Machine-learning estimates, not calculations

4H-SiC (P63mc), complex of Cl substituting for C and the Li-on-C substitution at nearest-neighbour separation by ML-HSE06 => pair binding energy at total charge +1 3.04 eV
low quartz (SiO2), nearest-neighbor pair of an O interstitial and an extra, interstitial Cr atom by ML-predicted HSE06 => energy lowering upon pairing, Cr_i(+2) + O_i(0) → Cr_i–O_i(+2) 1.04 eV
wurtzite GaN, single P atom replacing Ga adjacent to Ti occupying one Ga site by surrogate HSE06 => association energy for P_Ga(+2) + Ti_Ga(+1) → P_Ga–Ti_Ga(+3) -0.8 eV
monoclinic ZrO2 (P21/c), N-on-O substitution in the first coordination shell of the Ba_Zr substitutional defect by estimated HSE06 => charge-neutral pair binding energy 2.57 eV
Al2O3 (R-3c), Cr(i)^+1, corundum by ML-estimated HSE06 => migration energy 3.23 eV
orthorhombic Si2N2O, single O vacancy and W occupying one Si site on neighbouring sites by ML-estimated HSE06 => binding energy (positive if they attract) (W_Si(0) + v_O(0) → W_Si–v_O(0)) 1.51 eV
monoclinic HfO2, substitutional yttrium on the hafnium sublattice paired with a missing hafnium atom by ML-predicted HSE06 => association energy for Y_Hf(-1) + v_Hf(-2) → Y_Hf–v_Hf(-3) 0.09 eV
2H-AlN, Fe on Al's site next to Zn on Al's site by surrogate HSE06 (remark: shallow levels aren't counted) => +1/0 level, VBM-referenced 0.23 eV